Estimated by a model fitted to DFT

molybdenum(100)/Hf₃Si₂(111) stack | ML-predicted r2SCAN+rVV10 | work of separation W_sep: 4.68 J/m2
Cu₃Au(111)–aluminum nitride (10−10) interface | ML-predicted r2SCAN+rVV10 (remark: this method failed its lab check) | work of separation W_sep: 2 J/m2